# Approximate values from a learned model

## single-layer SnSe on a TiSe₂ electrode
ML-r²SCAN+rVV10 with HSE06 band edges results
remark: this method failed a lab check
electron barrier: 1.5 eV

## monolayer MoS2 on Ta2Se
ML-r²SCAN+rVV10 with HSE06 band edges results
remark: this method failed a lab check
electron barrier: 0.1 eV

## monolayer GaSe on Ru(10-11)
ML-r²SCAN+rVV10 with HSE06 band edges results
remark: this method failed a lab check
electron barrier: 1.0 eV

## single-layer ZrS₃ on a RhTe₂ electrode
ML-r²SCAN+rVV10 with HSE06 band edges results
remark: this method failed a lab check
electron barrier: 0.5 eV

## single-layer Sb₂Te₃ on a Ti₃C₂Cl₂ electrode
ML-r²SCAN+rVV10 with HSE06 band edges results
remark: this method failed a lab check
electron barrier: 0.2 eV

## monolayer α-In2Se3 (octahedral In down) on VTe2
ML-r²SCAN+rVV10 with HSE06 band edges results
remark: this method failed a lab check
electron barrier: -0.2 eV

## monolayer MoS2 on Mg(0001)
ML-r²SCAN+rVV10 with HSE06 band edges results
remark: this method failed a lab check
electron barrier: 0.4 eV

## single-layer ZrS₃ on a Pb(111) electrode
ML-r²SCAN+rVV10 with HSE06 band edges results
remark: this method failed a lab check
electron barrier: 0.1 eV